{"compound": "monoclinic Sr2GePt2", "space_group": "C2/m", "method": "ML-HSE06", "predicted band gap [eV]": 0.00}
{"compound": "monoclinic ordered BaTe0.75S0.25", "space_group": "P2/c", "system": "neutral barium vacancy (VBa), Ba-rich chemical potentials", "method": "ML-r2SCAN+rVV10", "defect formation energy [eV]": 6.64}